Estimated by a model fitted to DFT

[ML-estimated HSE06] diamond cubic Si [Fd-3m], interstitial Ni next to interstitial vanadium (V, which isn't a vacancy): binding energy of the complex (> 0 is attractive) for neutral pair from neutral constituents = 0.42 eV
[estimated HSE06] fluorite CaF2, Hf_Ca-V_F pair (remark: shallow levels aren't counted): location of ε(0/-1) above the valence band edge = 8.76 eV
[ML-estimated HSE06] SiGe, ordered as zinc blende (the real alloy is random), nearest-neighbour pair of Y substituting for Ge and substitutional S on the Si site (remark: shallow levels aren't counted): E(0/-1) − E_VBM = 0.96 eV
[estimated HSE06] quartz-type GeO2, C on O's site next to Te on O's site (remark: shallow levels aren't counted): transition level above valence band (+4/+3) = 0.58 eV
[ML-predicted HSE06] Ge, vacancy-mediated Ru_Ge (V_Ge partner) carrying total charge +2, diamond-cubic: rate-limiting migration barrier = 1.8 eV
[surrogate HSE06] zinc-blende GaAs, nearest-neighbor pair of a Na interstitial and substitutional Cl on the As sublattice (remark: shallow levels aren't counted): transition level above valence band (+3/+1) = 0.57 eV
[surrogate HSE06] zinc-blende BAs, nearest-neighbor pair of a vacant B site and Ta in place of one B atom: binding energy (attraction positive) for Ta_B(0) + v_B(-2) → Ta_B–v_B(-2) = 1.84 eV
[ML-predicted HSE06] zinc-blende ZnTe, vacancy of Te next to a vacancy of Zn (remark: shallow levels aren't counted): ε(0/-2) − E_V = 1.61 eV